crystal & symmetry & case & theory & remark & result \\
\hline
C2/c Ba2ZnO3(001) on I4/mmm Li2CN2(101) & - & - & ML-r2SCAN+rVV10 with HSE06 band edges & - & barrier height for holes going from Ba$_{2}$ZnO$_{3}$ to Li$_{2}$CN$_{2}$ -0.32 eV \\
ruthenium(10$\bar{1}$0)/ML tin diselenide contact & - & - & ML-r2SCAN+rVV10 & - & unrelaxed W$_{sep}$ 6.08 J m-2 \\
Ca$_{6}$K$_{2}$Si$_{4}$O$_{15}$ & P2/c & point defect $\mathrm{La_{Ca}}$, at the chemical potential limit most favorable to the defect & ML-r2SCAN with HSE06 band edges & further charges may be stable & ΔH$_{f}$ (E$_{F}$ = E$_{VBM}$ + E$_{g}$/2) -0.46 eV \\
double-layer TaRuS$_{4}$ & - & - & ML-r2SCAN+rVV10 & this method failed a lab check & reversible work of separation per unit interface area 0.364 J m-2 \\
SnGeSe$_{2}$ & Pmc2$_{1}$ & - & ML-r2SCAN+rVV10 & - & m$_{h}$ 0.50 m0 \\
tantalum carbide (100)/ML antimonene contact & - & - & ML-r2SCAN+rVV10 & - & unrelaxed W$_{sep}$ 0.86 J m-2 \\
Si0.65625Ge0.34375/Si0.71875Ge0.28125 on Si0.75Ge0.25(001) & - & - & ML-HSE06 + SOC & this method failed a lab check & barrier height for electrons going from Si$_{0.65625}$Ge$_{0.34375}$ to Si$_{0.71875}$Ge$_{0.28125}$ -0.04 eV \\
Zn$_{2}$CuMg$_{3}$ & P$\bar{3}$m1 & - & ML-DFT (r2SCAN) & - & plasma frequency 7.71 eV \\